Machine-learning estimates (not first-principles results).

ML-DFT-r2SCAN predicts that Mg₃TcAu₁₂ [#123] has a plasma frequency of 4.86 eV.
ML-r2SCAN+U gives Ba₆Fe₆SnWO₁₉ [#2] a valence-band hole effective mass of 6.8 m_e.
ML-DFT-HSE06 gives Cr on the Sn site (Cr_Sn) in BaZnSnS₄ [#43] (remark: further charges may be stable) a (0/-1) defect level above the top of the valence band of 1.76 eV.
ML-r2SCAN+rVV10 gives non-crystalline Si₀.₅Te₀.₄₁Zn₀.₀₉O₁.₉₁ (remark: a learned potential made the glass) an elastic modulus of 53 GPa.
ML-r2SCAN+rVV10 with HSE06 band edges predicts that a fcc Pt(110) contact on orthorhombic GeF₂(101) (remark: this method failed a lab check) has a Schottky barrier height for electrons of 2.95 eV.
ML-DFT-r2SCAN predicts that Li₄Cd₂SiGeTe₈ [#2] has an electronic part of the relative permittivity at the r²SCAN level of 6.55.
ML-DFT-r2SCAN predicts that a (010) slab of NaMgBiMoF₆ [#33] has a VBM depth below vacuum of 4.71 eV.
ML-r2SCAN+rVV10 predicts that hexagonal Nb₅N₆(0001)/cubic BAs(110) (remark: this method failed a lab check) has a work of separation (WoS) of 1.76 J/m².
ML-DFT-r2SCAN gives La₃Sc₂Al₂₅Ir₁₀ [#12] an E_f of -0.87 eV/atom.
ML-r2SCAN+U and HSE06 predicts that Co₃Si₄O₁₀Cl₂ [#2] has an ε(0) of 6.08.
ML-r2SCAN+rVV10 gives non-crystalline SnSiOx (Sn:Si = 92:8) (remark: a learned potential made the glass) an elastic modulus of 120 GPa.
ML-r2SCAN+rVV10 gives Ga₂SnSbTe₄ [#10] a plasma frequency of 4.23 eV.
an ML model of the study of a defect (r2SCAN, against HSE06's band edges, with one trapped carrier's self-interaction removed) predicts that Ho on the Zr site (Ho_Zr) in zirconium dioxide [#152] (remark: further charges may be stable) has a defect formation energy at mid-gap under the most favorable growth conditions of 0.52 eV.
ML-r2SCAN+rVV10 predicts that non-crystalline B₀.₉₁Zr₀.₀₆Hf₀.₀₃Ox (remark: a learned potential made the glass) has an elastic modulus of 38.5 GPa.
ML-DFT-r2SCAN predicts that NaYb₃SrO₆ [#167] (remark: without LO-TO splitting) has a top zone-centre optical mode of 562 cm-1.
ML-DFT-r2SCAN predicts that a neutral Ga vacancy (V_Ga) in Y₃Ni₂Ga₄ [#12] (Ga-rich conditions) has a formation energy of 2.18 eV.
ML-DFT-r2SCAN gives a (001) slab of Ca₂Zn(NbO₄)₂ [#2] a VBM depth below vacuum of 7.00 eV.
ML-r2SCAN with hybrid band edges predicts that the GaN–a-Hf₀.₇Zn₀.₃O₁.₇ interface (remark: a learned potential made the glass; this method failed a lab check) has a band offset CBM(Hf₀.₇Zn₀.₃O₁.₇) − CBM(GaN) of 1.50 eV.
ML-r2SCAN with HSE06 band edges gives Mo3Ge on CdZnTe2(001) (remark: this method failed a lab check) a Schottky barrier height for electrons of 0.83 eV.
ML-r2SCAN+U predicts that TiVCl₆ [#148] (remark: without LO-TO splitting) has a top zone-centre optical mode of 346 cm-1.
ML-DFT-r2SCAN predicts that O₈Zn [#139] has a bulk modulus K of 28.3 GPa.
ML-r2SCAN+rVV10 gives orthorhombic ScSi(010)/trigonal Tm₂O₂S(0001) (remark: this method failed a lab check) a work of separation (WoS) of 1.09 J/m².
ML-DFT-r2SCAN gives Sr₂Mg₃AuSn₄ [#139] a plasma frequency of 3.92 eV.
ML-DFT-PBEsol predicts that Eu₄Ga₂O [#11] has a shear modulus of 17.0 GPa.